# Machine-learning estimates (not calculations)

When Ge_V in K3VO3S (No. 11) is calculated with ML-HSE06 hybrid DFT (remark: further charges may be stable), the (0/−) level relative to the valence band maximum is 1.21 eV.

When Vac_W in WN2 (No. 194) is calculated with ML-HSE06 hybrid DFT (remark: further charges may be stable), the (0/−) level relative to the valence band maximum is 0.73 eV.